compound  symmetry  method  energy of formation [eV/atom]
Ba$_8$ZnIrAu$_2$  Im$\bar{3}$m  ML-r²SCAN  -0.32